Estimates from a network trained on simulations for possibly hypothetical materials (not first-principles results):

Crystal & Method & Remark & Formation energy per atom (E$_{form}$) [eV atom⁻¹] \\
\hline
melt-quenched amorphous silicon tin phosphorus oxide (Si$_{0.43}$Sn$_{0.43}$P$_{0.14}$O$_{2.07}$) & ML-r²SCAN+rVV10 & a learned potential made the glass & -2.30 \\